At the ML-r2SCAN + SOC level, AuK₃Br₂ (I4/mmm) shows a r2SCAN gap with the coupling of 3.23 eV.

At the ML-r2SCAN+rVV10 shifted to the HSE06 gap level, BaSe₂ (I4₁/amd) shows an onset of direct absorption at 1 per μm of 2.20 eV.